According to ML-HSE06, N_O in monoclinic SbPO4 (antimony phosphate) in P2_1/m (remark: further charges may be stable) has a (0/-) defect level above the top of the valence band of 1.40 eV.

According to ML-HSE06, N_C in trigonal Al4C4Si in P-3m1 (remark: further charges may be stable) has a (0/-) defect level above the top of the valence band of 2.12 eV.

According to ML-HSE06, Mo_Cd in cubic CdS (cadmium sulphide) in F-43m (remark: further charges may be stable) has a (0/-) defect level above the top of the valence band of 2.50 eV.

According to ML-r2SCAN with HSE06 band edges, N on O's site in BaMo4O8(PO4)2 in I-42m (remark: further charges may be stable) has a (0/-) defect level above the top of the valence band of 1.92 eV.

At the ML-HSE06 level, O_N in tetragonal AlGaLaN3 in I-4c2 (remark: further charges may be stable) shows a (0/-) defect level above the top of the valence band of 3.18 eV.

According to ML-r2SCAN with HSE06 band edges, V_F in hexagonal AlBF2HgO3 in P-62c (remark: further charges may be stable) has a (0/-) defect level above the top of the valence band of 4.02 eV.

At the ML-DD-RSH-CAM level, Y_i in trigonal YF3 (yttrium fluoride) in P-3c1 (remark: further charges may be stable) shows a (0/-) defect level above the top of the valence band of 9.34 eV.

According to ML-r2SCAN with HSE06 band edges, V_Ta in monoclinic SSiTa in P2_1/c (remark: further charges may be stable) has a (0/-) defect level above the top of the valence band of 0.34 eV.